Machine-learning estimates for possibly hypothetical materials (not calculations):

crystal & method & remark & estimated Tauc gap [eV] \\
\hline
glassy strontium phosphorus oxide (P/(Sr+P) = 0.3) & ML-r2SCAN with HSE06's shift & a learned potential made the glass; this method failed a lab check & 5.35 \\
glassy tin zirconium hafnium indium oxide (Zr/(Sn+Zr+Hf+In) = 0.23, Hf/(Sn+Zr+Hf+In) = 0.19, In/(Sn+Zr+Hf+In) = 0.05) & ML-r2SCAN with HSE06's shift & a learned potential made the glass; this method failed a lab check & 3.51 \\
amorphous Al67Sr18Hf15 oxide & ML-r2SCAN with HSE06's shift & a learned potential made the glass; this method failed a lab check & 5.75 \\
glassy lanthanum zirconium germanium oxide (Zr/(La+Zr+Ge) = 0.37, Ge/(La+Zr+Ge) = 0.17) & ML-r2SCAN with HSE06's shift & a learned potential made the glass; this method failed a lab check & 5.29 \\
glassy yttrium hafnium zirconium oxide (Hf/(Y+Hf+Zr) = 0.15, Zr/(Y+Hf+Zr) = 0.13) & ML-r2SCAN with HSE06's shift & a learned potential made the glass; this method failed a lab check & 5.34 \\
amorphous Hf47Si31Sc22 oxide & ML-r2SCAN with HSE06's shift & a learned potential made the glass; this method failed a lab check & 5.77 \\
glassy SiAlON (30.2 at.% Si, 10.1 at.% Al, 28.1 at.% O and 31.6 at.% N) & ML-r2SCAN with HSE06's shift & a learned potential made the glass; this method failed a lab check & 5.14 \\
amorphous La62Al38 oxynitride with 14% N & ML-r2SCAN with HSE06's shift & a learned potential made the glass; this method failed a lab check & 3.92 \\
glassy Ti-As-Ga-Se (20 at.% As, 17 at.% Ga and 13 at.% Se, balance Ti) & ML-r2SCAN with HSE06's shift & a learned potential made the glass; this method failed a lab check & 2.55 \\
glassy lanthanum aluminum magnesium oxide (Al/(La+Al+Mg) = 0.36, Mg/(La+Al+Mg) = 0.22) & ML-r2SCAN with HSE06's shift & a learned potential made the glass; this method failed a lab check & 5.51 \\
glassy Se-Te-Si-S (28 at.% Te, 26 at.% Si and 16 at.% S, balance Se) & ML-r2SCAN with HSE06's shift & a learned potential made the glass; this method failed a lab check & 1.40 \\
glassy indium tin germanium oxide (Sn/(In+Sn+Ge) = 0.33, Ge/(In+Sn+Ge) = 0.24) & ML-r2SCAN with HSE06's shift & a learned potential made the glass; this method failed a lab check & 2.41 \\
glassy Se-Si-Sn (36 at.% Si and 11 at.% Sn, balance Se) & ML-r2SCAN with HSE06's shift & a learned potential made the glass; this method failed a lab check & 1.77 \\
amorphous Al24Ge33Se21Te22 & ML-r2SCAN with HSE06's shift & a learned potential made the glass; this method failed a lab check & 1.06 \\
glassy aluminum tantalum yttrium oxide (Ta/(Al+Ta+Y) = 0.22, Y/(Al+Ta+Y) = 0.15) & ML-r2SCAN with HSE06's shift & a learned potential made the glass; this method failed a lab check & 5.14 \\
amorphous Hf38Ta30La27B5 oxide & ML-r2SCAN with HSE06's shift & a learned potential made the glass; this method failed a lab check & 5.08 \\